Surrogate-model predictions

We ran ML-estimated r2SCAN+rVV10 on Cu(111) on an ε-GaSe(0001) substrate (remark: this method failed a lab check: work of separation) and found that its interface separation energy is 0.6 J/m².

We ran ML-estimated r2SCAN+rVV10 on Cmmm Nb5B6(010) on Pnma CoB(001) and found that its interface separation energy is 4.9 J/m².

We ran ML-estimated r2SCAN+rVV10 on rhombohedral GeTe(11-20) on a FeSe2(101) substrate and found that its interface separation energy is 0.5 J/m².

We ran ML-estimated r2SCAN+rVV10 on TiN(100) on a PdGe(111) substrate and found that its interface separation energy is 1.5 J/m².

When P63/mmc Ru(10-11) on I-43d Th3Sb4(110) is calculated with ML-estimated r2SCAN+rVV10 (remark: this method failed a lab check: work of separation), the interface separation energy is 3 J/m².

When MgB2(10-11) on an YAg(110) substrate is calculated with ML-estimated r2SCAN+rVV10, the interface separation energy is 2.4 J/m².

When Al(111) on an YPd3(110) substrate is calculated with ML-estimated r2SCAN+rVV10, the interface separation energy is 3.6 J/m².

When Cr3C(001) on an In(110) substrate is calculated with ML-estimated r2SCAN+rVV10, the interface separation energy is 3.1 J/m².

When LaGa2(0001) on a SiC(110) [F-43m] substrate is calculated with ML-estimated r2SCAN+rVV10 (remark: this method failed a lab check: work of separation), the interface separation energy is 2.6 J/m².

When Rb2PtS2(011) on a ThSiO4(100) substrate is calculated with ML-estimated r2SCAN+rVV10, the interface separation energy is 0.9 J/m².

When PtSi(100) on a TaO2(110) substrate is calculated with ML-estimated r2SCAN+rVV10, the interface separation energy is 1.7 J/m².

When ZnGeO3(0001) on a CsS(010) substrate is calculated with ML-estimated r2SCAN+rVV10, the interface separation energy is 0.8 J/m².